The numbers that follow are not calculations or measurements: all are machine-learned estimates of what the specified method would give. Some random noise has been added.

The ML-r²SCAN+rVV10 result for the interfacial work of separation of the CuAu (101)/V$_2$C (110) (ζ-Fe2N type) interface with B impurities at 1.2e15 cm⁻² (remark: this method has passed no lab check, and failed one on pairs that react) is 2.88 J/m2.
The interface segregation energy (lowest-energy interface site minus semiconductor bulk site) that ML-r2SCAN meta-GGA assigns to the B interstitial at the Si (001) face beneath a layer of CoAl (remark: an idealized interface) is about -3.7 eV.
Density functional theory with ML-r2SCAN meta-GGA puts the minimum segregation energy (interface minus semiconductor interior, at the most favourable site) for ScSi (CrB type) on Ge (110) with the Au interstitial at the interface (remark: an idealized interface) at -2.86 eV.
For reference, the ML-HSE06 hybrid DFT binding energy Eb for neutral pair from neutral constituents (energy released on pairing) for the Nb_i–H_Sb complex in zinc-blende GaSb is 1.99 eV.
The interface segregation energy that ML-r2SCAN meta-GGA assigns to Sn on a host lattice site placed at the Ir-on-Si (111) interface (remark: an idealized interface) is -0.3 eV.
[ML-r2SCAN meta-GGA] The segregation energy (best interface site versus semiconductor bulk, negative values favour pile-up) for Zn at an interstitial site at the Si (001) face beneath a layer of ZrCr$_2$ (remark: an idealized interface) is -2.5 eV.
This section concerns Ga on Ge's site next to Sc on Ge's site in zinc-blende SiGe (F-43m, an ordered alloy), whose binding energy (positive if they attract) (between neutral defects) in ML-HSE06 hybrid DFT is 0.9 eV.
